Approximate values: calculated results with some random noise added.

For reference, the approximate r²SCAN energy difference ΔE (substitutional site in the 2nd Si atomic plane minus main interfacial site) for the Si0.5Ge0.5/Si(110) heterojunction with As on an interfacial Ge or Si site (1.19×10¹⁴ cm⁻²) (remark: the alloy is an ordered stand-in) is about 0.00 eV.
The table lists the approximate r²SCAN energy at the Ge site in bulk Si0.75Ge0.25 relative to the main interface site for the Si0.75Ge0.25/Si(110) heterojunction with Bi on an interfacial Ge or Si site (1.19×10¹⁴ cm⁻²) (remark: the alloy is an ordered stand-in) as 0.0 eV.
The relative energy when replacing Ge in the 4th Ge atomic layer (main interface site taken as zero) for substitutional C on the Ge site at the GaAs/Ge(110) interface (1.46×10¹⁴ cm⁻²), according to approximate r²SCAN, is 0.22 eV.
Q: What is the approximate HSE06 relative energy for As-site substitution in the fourth GaAs atomic layer (main interface site = 0) for antimony occupying the arsenic site at the boundary between the Al0.25Ga0.75As layer and the underlying GaAs(001) (1.56×10¹⁴ cm⁻²)? A: about 0.0 eV.
The approximate r²SCAN value of the energy difference ΔE (Si site in the 2nd Si0.75Ge0.25 atomic plane minus main interfacial site) for the Si0.75Ge0.25/Si(001) heterojunction with Zn on an interfacial Ge or Si site (1.69×10¹⁴ cm⁻²) (remark: the alloy is an ordered stand-in) is about 0.0 eV.
For a system consisting of the Si0.5Ge0.5/Ge(001) heterojunction with an interfacial Ge or Si atom replaced by S (1.55×10¹⁴ cm⁻²) (remark: the alloy is an ordered stand-in), the approximate HSE06 energy at the Ge site in bulk Si0.5Ge0.5 relative to the main interface site is about 0.0 eV.
The approximate r²SCAN data give the ΔE vs. main interface site (Ge site, atomic layer 1 of Ge) for Pb in place of Ge or Si at the interface of Ge on Si0.25Ge0.75(001) (1.59×10¹⁴ per cm²) (remark: the alloy is an ordered stand-in) as 0.01 eV.
[approximate r²SCAN] The substitutional impurity energy on the phosphorus site in the sixth atomic plane of InP, referenced to the principal interface site for O substituting for As or P at the In0.5Ga0.5As/InP(001) interface (1.43×10¹⁴ cm⁻²) is 0.0 eV.
If approximate HSE06 is used for Bi in place of P at the interface of In0.5Al0.5P on In0.5Ga0.5P(001) (1.55×10¹⁴ per cm²), the resulting energy at the P site in bulk In0.5Ga0.5P relative to the main interface site is about 0.0 eV.
For Pb in place of Ge or Si at the interface of Ge on Si(110) (1.59×10¹⁴ per cm²), approximate r²SCAN gives the ΔE vs. main interface site (Ge site, atomic layer 1 of Ge) as 0.01 eV.
The short answer is that the approximate HSE06 energy difference ΔE (Ge site in the 2nd Si0.5Ge0.5 atomic plane minus main interfacial site) for the Si0.5Ge0.5/Si(001) heterojunction with Be on an interfacial Ge or Si site (1.69×10¹⁴ cm⁻²) (remark: the alloy is an ordered stand-in) is 0.1 eV.
For Bi in place of Ge or Si at the interface of Si0.75Ge0.25 on Si(110) (1.19×10¹⁴ per cm²) (remark: the alloy is an ordered stand-in), the energy at the Ge site in bulk Si0.75Ge0.25 relative to the main interface site at the approximate r²SCAN level of theory is 0.07 eV.
